Summary
Hf3N
ML-estimated elastic constant C11: 222 GPa

Q: What is the ML-estimated elastic constant c11 of AgBSe2 [I-42d]?
A: 90 GPa.